Surrogate-model predictions

With ML-estimated HSE06, we obtain for substitutional Sn on the Si sublattice beside a B_C substitution in 4H-SiC [P63mc] a binding energy (positive if they attract) (Fermi level at the conduction band's bottom) of 0.1 eV.

Calculations on substitutional W on the Hf site in the first coordination shell of Nb on the Hf sublattice in monoclinic HfO2 with surrogate HSE06 (remark: shallow levels aren't counted) yield a -1/-2 thermodynamic level (from VBM) of 5.1 eV.

With estimated HSE06, we obtain for Li on Al's site next to N on O's site in α-Al2O3 [R-3c] (remark: shallow levels aren't counted) a CBM-referenced depth of ε(+1/0) of 5.98 eV.

Calculations on a Cr interstitial beside Al substituting for Zr in monoclinic ZrO2 with estimated HSE06 yield a charge-conserving binding energy for Al_Zr(-1) + Cr_i(+3) → Al_Zr–Cr_i(+2) of 1.71 eV.

With surrogate HSE06, we obtain for the 1NN complex of As on the Si sublattice with substitutional Re on the Si site in α-quartz SiO2 an equilibrium binding energy at the valence band's top of -2.62 eV.